These calculated values have been blurred a little, so none is exact.

When La on Hf's site next to Ta on Hf's site in monoclinic HfO2 (P21/c) is treated with approximate HSE06, the pairing energy for neutral pair from neutral constituents (positive if bound) is about 4.63 eV.
[approximate r²SCAN with HSE06 band edges] The p-type SBH for ScGa on AlGaAs2(001) (remark: this method failed its lab check) is 0.9 eV.
For the (2-/3-) CTL above the VBM of a pair made of a Hf dopant on a Si site and a vacancy on the N sublattice (Hf$_{Si}$–V$_{N}$) in beta-Si$_3$N$_4$, approximate PBE0 yields about 5.75 eV.
Entry for a pair made of a S dopant on an O site and a Zr dopant on a Si site (S$_{O}$–Zr$_{Si}$) in alpha-quartz SiO$_2$ (P3$_2$21, trigonal): approximate PBE0 pairing energy for S$_{O}^{+}$ + Zr$_{Si}^{0}$ ⇌ (S$_{O}$-Zr$_{Si}$)$^{+}$ (positive if bound) = about 0.72 eV.
The value we adopt for the approximate r²SCAN+rVV10 with HSE06 band edges conduction band offset ΔE$_c$ (positive if lower in SnS) of the PtSeTe/SnS vdW heterojunction is about -1.13 eV.
The short answer is that the approximate PBE0 (0/-) CTL above the VBM for a pair made of a Si dopant on a Hf site and a vacancy on the O sublattice (Si$_{Hf}$–V$_{O}$) in m-HfO$_2$ is about 4.89 eV.
Turning to Li as an interstitial at the interface of GaAs on Ge(001) (1.55×10¹⁴ per cm²), the approximate HSE06 transfer energy from bulk Ge to bulk GaAs amounts to 0.17 eV.
As for an AlP$_{0.1875}$As$_{0.8125}$/AlAs heterostructure, coherently strained to (001)-oriented AlAs$_{0.8125}$P$_{0.1875}$, the valence band offset ΔE$_v$ (positive if lower in AlAs) with approximate HSE06 with spin–orbit coupling comes out at about -0.26 eV.
Note on a pair made of Al on a lattice site and Sn on a lattice site (Al$_{Si}$–Sn$_{Si}$) in c-Si (remark: Al_Si–Sn_Si(0) may not be converged): pairing energy for neutral pair from neutral constituents (positive if bound) with approximate HSE06 is 0.37 eV.
[approximate r2SCAN] The ΔE$_m$ for 3D migration for migration of the As interstitial in rhombohedral LaAlO$_3$ (q = -1) (remark: r2SCAN's barrier changed by -0.35 eV from the smaller supercell to the larger, so it may not be converged in the cell's size) is 1.1 eV.
Evaluating the dopant energy at the interface relative to that in bulk In$_{0.5}$Ga$_{0.5}$P for Si replacing Al, Ga or In at the interface of In$_{0.5}$Al$_{0.5}$P grown on (001) In$_{0.5}$Ga$_{0.5}$P (1.55×10¹⁴ per cm²) with approximate HSE06 gives about -0.07 eV.
The approximate r²SCAN+rVV10 with HSE06 band edges value of the conduction band offset ΔE$_c$ (positive if lower in Gd$_3$NbO$_7$) for a cubic ZnS(110)/orthorhombic Gd$_3$NbO$_7$(100) junction (remark: 4f levels left out) is about 0.2 eV.
For S migration by the vacancy mechanism in ZrO2 (P21/c, monoclinic, on O's site, paired with a vacancy of O, charge +2), the upper bound to the energy barrier for migration in three dimensions at the approximate r2SCAN level of theory is 2.71 eV.
With approximate r2SCAN, the transfer energy from bulk Si to bulk Si$_{0.5}$Ge$_{0.5}$ for F_i at the Si$_{0.5}$Ge$_{0.5}$/Si(110) heterointerface (1.19×10¹⁴ per cm²) (remark: the alloy is an ordered stand-in) is about -0.12 eV.
The approximate r²SCAN+rVV10 with HSE06 band edges number for the conduction band offset ΔE$_c$ (positive if lower in SrO$_2$) of a tetragonal SrMoO$_4$(001)/tetragonal SrO$_2$(001) junction is about -1.41 eV.
